Estimated by a model fitted to DFT

At the estimated r2SCAN+rVV10 level, Sc₅Si₃(0001) with a LaH₂(111) overlayer shows an ideal work of separation (W_sep) of 1.61 J/m².
According to estimated r2SCAN+rVV10, CuGaSe₂(110) with an Ir₂P(110) overlayer (remark: this method failed a lab check: work of separation) has an ideal work of separation (W_sep) of 1.81 J/m².
At the estimated r2SCAN+rVV10 level, Cu₂O(110) with an InTaO₄(110) overlayer shows an ideal work of separation (W_sep) of 1.18 J/m².
According to estimated r2SCAN+rVV10, Fd-3m LaPt2(110) on Pm-3m AuZn(100) has an ideal work of separation (W_sep) of 2.83 J/m².
At the estimated r2SCAN+rVV10 level, BAs(111)A with a Co₂MnSi(111) overlayer (remark: this method failed a lab check: work of separation) shows an ideal work of separation (W_sep) of 3.58 J/m².
According to estimated r2SCAN+rVV10, NbRh₃(100) with an Y₃Ge₅(011) overlayer has an ideal work of separation (W_sep) of 4.19 J/m².
According to estimated r2SCAN+rVV10, NaInS₂(101̄4) with a NbAs₂(101̄) overlayer (remark: this method failed a lab check: work of separation) has an ideal work of separation (W_sep) of 0.44 J/m².
According to estimated r2SCAN+rVV10, P21/c Co2Al9(001) on Pa-3 RuSe2(100) (remark: this method failed a lab check: work of separation) has an ideal work of separation (W_sep) of 1.92 J/m².
At the estimated r2SCAN+rVV10 level, FeAl₃Si₂(110) with an Ir(111) overlayer shows an ideal work of separation (W_sep) of 4.87 J/m².
According to estimated r2SCAN+rVV10, ilmenite-type CaSnO₃(101̄4) with an Al(110) overlayer (remark: this method failed a lab check: work of separation) has an ideal work of separation (W_sep) of 1.98 J/m².
According to estimated r2SCAN+rVV10, Ce(001) on TaB(101) (CrB structure) (remark: this method has passed no lab check, and failed one on pairs that react) has a separation work of 3.4 J/m².
At the estimated r2SCAN+rVV10 level, CaCd₂P₂(0001) with an Y₅Si₃(0001) overlayer (remark: this method failed a lab check: work of separation) shows an ideal work of separation (W_sep) of 2 J/m².
At the estimated r2SCAN+rVV10 level, ErSb(100) with a Gd₂BiO₂(001) overlayer shows an ideal work of separation (W_sep) of 1.72 J/m².
At the estimated r2SCAN+rVV10 level, Te₂O₅(101̄) with a TiO₂(100) (P4₂/mnm) overlayer shows an ideal work of separation (W_sep) of 0.7 J/m².
At the estimated r2SCAN+rVV10 level, the Ce(111)/CuAl2-structured Ni₂B(112) interface (remark: this method has passed no lab check, and failed one on pairs that react) shows a separation work of 3.83 J/m².
According to estimated r2SCAN+rVV10, ScAl₃(111) with a Cr₃C(010) overlayer has an ideal work of separation (W_sep) of 4.44 J/m².